Properties predicted by machine learning

At the ML-r2SCAN+rVV10 level, a ruthenium (0001)/matlockite-structured lanthanum oxychloride (001) stack (remark: this method failed a lab check) shows a work of separation of 0.66 J/m².
According to ML-r2SCAN+U, K2NiF5 in I4/m, No. 87 has an electron effective mass of 10.2 m₀.
According to ML-r2SCAN+rVV10, an yttrium (0001)/alumina (01−12) (corundum type) stack (remark: this method failed a lab check) has a work of separation of 2.00 J/m².
According to ML-r2SCAN with HSE06 band edges, a film of TaRu on gallium arsenide (001) (remark: this method failed a lab check) has an n-type Schottky barrier height of 0.63 eV.
According to ML-r2SCAN+rVV10, Ta-Ca-Al-O glass (cation ratio Ta:Ca:Al = 58:36:6) (remark: a learned potential made the glass) has a per-atom formation energy of -3.19 eV/atom.
According to ML-r2SCAN+rVV10, amorphous P76N9C5H10 at 1.951 g/cm³ (remark: a learned potential made the glass) has a per-atom formation energy of 0.09 eV/atom.
At the ML-r²SCAN level, CuHg2InTe4 in P222_1, No. 17 (temperature: 300) shows a lattice contribution to the thermal conductivity at 300 K (directional average, single isotope per element, r2SCAN + BTE) of 0.89 W m⁻¹ K⁻¹.
According to ML-r²SCAN, Si-Ni-Ti glass (20 at.% Ni and 15 at.% Ti, balance Si) (remark: a learned potential made the glass) has a ρ of 4.64 g/cc.
At the ML model of a dielectric-dependent hybrid + SOC level, Ca0.5Pb0.5Sn0.75Ti0.25O3/KTa0.75Nb0.25O3 on Y0.5Bi0.5ScO3(001) (remark: this method failed a lab check) shows a valence band offset of Ca0.5Pb0.5Sn0.75Ti0.25O3 with respect to KTa0.75Nb0.25O3 of 0.86 eV.
According to ML-r2SCAN+rVV10, NaCl-type thorium monophosphide (100) grown on niobium nitride (10-10) [P6_3mc], lattice match 2 (remark: this method failed a lab check) has a work of separation of 2.08 J/m².
At the ML-r²SCAN level, a single phosphorus impurity atom in niobium in Im-3m, No. 229 shows a ΔH_sol (elemental solute reference) of -1.41 eV.
According to ML-RPBE, a (010)-oriented surface of Rh2GeSb in P2_1/c, No. 14 has an energy of adsorption of CO (GGA-RPBE) of -1.05 eV.